Within ML-DFT (r2SCAN), LuLi₃O₃ (R-3) is found to have a bulk modulus of 103 GPa.
CaCo₅Si₄Pd₇ (R-3m) was studied in ML-DFT (r2SCAN), where its bulk modulus equals 156 GPa.
Within ML-DFT (r2SCAN), ZnTi₄C₂S (P-6m2) is found to have a bulk modulus of 152 GPa.
Co₇K₉O₁₆ (P2) was studied in ML-r2SCAN+rVV10, where its bulk modulus equals 51.6 GPa.
Within ML-DFT (r2SCAN), Zn₄Ir₂Y (I4/mmm) is found to have a bulk modulus of 148 GPa.
Bi₄BaB₆Te₇S (C2/c) was studied in ML-r2SCAN+rVV10, where its bulk modulus equals 29.6 GPa.
ZrTiNi3Sb6As (P4/mmm) was studied in ML-DFT (r2SCAN), where its bulk modulus equals 102 GPa.
Au₃MnY₁₀ (P6₃/mmc) was studied in ML-DFT (r2SCAN), where its bulk modulus equals 55 GPa.
CsSr2Cu7AsRh (Cmcm) was studied in ML-r2SCAN+rVV10, where its bulk modulus equals 43.0 GPa.
Zn₅Rh₄Nb (Cmmm) was studied in ML-DFT (r2SCAN), where its bulk modulus equals 182 GPa.
Within ML-DFT (PBEsol), Tc₁₅VY₄MgSc₃ (P3m1) is found to have a bulk modulus of 185 GPa.
SnMg₅Zr₄ (P4/m) was studied in ML-DFT (r2SCAN), where its bulk modulus equals 70 GPa.
Within ML-DFT (PBEsol), TaBi2Si (Cmmm) is found to have a bulk modulus of 42.3 GPa.
Al₂Fe₃CO₂ (P-3m1) was studied in ML-DFT (r2SCAN), where its bulk modulus equals 161 GPa.
Within ML-DFT (r2SCAN), HfNa₂CaF₈ (Pmmm) is found to have a bulk modulus of 73 GPa.
Within ML-DFT (r2SCAN), Ti₂CsTe₄ (P2/m) is found to have a bulk modulus of 21.9 GPa.